Compound  Space group  Functional  Electron effective mass [m_0]
ordered Sc₀.₆In₀.₄N  #12  ML-r2SCAN  0.5
Mn5Ge9Pb6I40  Pcca  ML-r²SCAN+U+rVV10  0.9